Calculated results with some random noise added

1. monoclinic ZrO2, Ga_Zr-Ge_Zr pair: approximate HSE06 (remark: the host may rearrange around Ga_Zr–Ge_Zr(+2); the host may rearrange around Ga_Zr(+1)) pair binding energy (Ga_Zr(+1) + Ge_Zr(+1) → Ga_Zr–Ge_Zr(+2)) 0.3 eV
2. wurtzite AlN, Zn_Al substitutional defect directly beside the N monovacancy: approximate HSE06 complex binding energy, Zn_Al(-1) + v_N(0) → Zn_Al–v_N(-1) 0.88 eV